Estimated by a model fitted to DFT

formula	functional	remark	result
C2/m NbAs2(10-1) on P63/mmc Pm(0001)	estimated r²SCAN+rVV10	-	work of separation (WoS) 2.68 J m⁻²
cubic Na2Se(110) grown on cubic RbCl(100)	estimated r²SCAN+rVV10	-	work of separation (WoS) 0.39 J m⁻²
cubic Na2Se(111) grown on cubic K2Se(111)	estimated r²SCAN+rVV10	-	work of separation (WoS) 0.27 J m⁻²
P42/mnm TaO2(100) on Pnma K2SO4(100)	estimated r²SCAN+rVV10	this method failed a lab check: work of separation	work of separation (WoS) 0.62 J m⁻²
cubic LuRh2(111) grown on trigonal La2O3(0001)	estimated r²SCAN+rVV10	this method failed a lab check: work of separation	work of separation (WoS) 1.49 J m⁻²
P42/nmc Nb4O5(100) on Pm-3m HoTl(110)	estimated r²SCAN+rVV10	-	work of separation (WoS) 2.96 J m⁻²
TiSi2(010) [Fddd] grown on rhombohedral Ga2O3(0001)	estimated r²SCAN+rVV10	this method failed a lab check: work of separation	work of separation (WoS) 1.7 J m⁻²
B2 NdHg(110) grown on cubic BeS(110)	estimated r²SCAN+rVV10	this method failed a lab check: work of separation	work of separation (WoS) 0.98 J m⁻²
P63/mmc Ti2AlC(0001) on Cmcm TaB(010)	estimated r²SCAN+rVV10	-	work of separation (WoS) 5.36 J m⁻²
1T-PtTe2(0001) grown on orthorhombic Cu3Sn(100)	estimated r²SCAN+rVV10	-	work of separation (WoS) 0.9 J m⁻²
tetragonal TaRu(101) grown on hexagonal NbSe2(0001)	estimated r²SCAN+rVV10	-	work of separation (WoS) 2.34 J m⁻²
tetragonal Hf3Si2(110) grown on MgCu2-type NdPt2(111)	estimated r²SCAN+rVV10	-	work of separation (WoS) 4.08 J m⁻²
Pd(001) on Zr-ended CaZrO3(010) (orthorhombic perovskite structure)	estimated r²SCAN+rVV10	this method failed a lab check: a work of adhesion's change between two substrates	interfacial cleavage energy 1.57 J m⁻²
P63/mmc Ti(10-10) on Fm-3m Ca(110)	estimated r²SCAN+rVV10	-	work of separation (WoS) 1.9 J m⁻²
P63/mmc AuSn(0001) on P6/mmm TaB2(10-11)	estimated r²SCAN+rVV10	-	work of separation (WoS) 2.09 J m⁻²
AgMg(110) on ReB2(11−20)	estimated r²SCAN+rVV10	this method has passed no lab check, and failed one on pairs that react	interfacial cleavage energy 2.95 J m⁻²
P63/mcm Hf5Si3(10-10) on Cmcm TiSi2(010)	estimated r²SCAN+rVV10	-	work of separation (WoS) 4.16 J m⁻²
pyrite-type PdSb2(100) grown on NaCl-type GdSb(100)	estimated r²SCAN+rVV10	-	work of separation (WoS) 1.35 J m⁻²
Pnma Ir2Si(010) on F-43m ZnS(110)	estimated r²SCAN+rVV10	this method failed a lab check: work of separation	work of separation (WoS) 1.44 J m⁻²
B1 ThSe(100) grown on hexagonal AlN(10-10)	estimated r²SCAN+rVV10	this method failed a lab check: work of separation	work of separation (WoS) 1.47 J m⁻²
rhombohedral HgIn(01-12) grown on monoclinic Hf2Te(001)	estimated r²SCAN+rVV10	-	work of separation (WoS) 1.13 J m⁻²
monoclinic TaTe2(20-1) grown on tetragonal NbPd3(112)	estimated r²SCAN+rVV10	-	work of separation (WoS) 1.51 J m⁻²
cubic ThO2(111) grown on InSe(0001) [P63/mmc]	estimated r²SCAN+rVV10	-	work of separation (WoS) 0.51 J m⁻²
F-43m CuI(100) on I-42m Cu2CdGeTe4(001)	estimated r²SCAN+rVV10	-	work of separation (WoS) 0.77 J m⁻²
γ-Ni(110) grown on zircon TbVO4(110)	estimated r²SCAN+rVV10	this method failed a lab check: work of separation	work of separation (WoS) 1.58 J m⁻²
cubic YB12(100) grown on rock-salt ThGe(100)	estimated r²SCAN+rVV10	-	work of separation (WoS) 2.52 J m⁻²
F-43m InSb(100) on P63/mmc LiO(10-12)	estimated r²SCAN+rVV10	-	work of separation (WoS) 1.33 J m⁻²
rhombohedral HgIn(10-14) grown on CdI2-type PdTe2(0001)	estimated r²SCAN+rVV10	-	work of separation (WoS) 0.91 J m⁻²
I41/amd YSi2(001) on P4/nmm LaOCl(001)	estimated r²SCAN+rVV10	this method failed a lab check: work of separation	work of separation (WoS) 0.65 J m⁻²
Sr(001) on LaPO4(010)	estimated r²SCAN+rVV10	this method failed a lab check: a work of adhesion's change between two substrates	interfacial cleavage energy 0.64 J m⁻²
Cu(111) on Zr-terminated CaZrO3(010)	estimated r²SCAN+rVV10	this method failed a lab check: a work of adhesion's change between two substrates	interfacial cleavage energy 1.28 J m⁻²
NaCl-type LiI(110) grown on tetragonal Tb2O2Te(103)	estimated r²SCAN+rVV10	-	work of separation (WoS) 0.55 J m⁻²